Estimates for ideal, clean interfaces

ML-estimated r2SCAN+rVV10 predicts that CuS$_2$(110) [Pa-3]/BaSnO$_3$(110) [Pm-3m] (remark: this method failed a lab check: work of separation) has an ideal work of separation of 1.44 J/m2.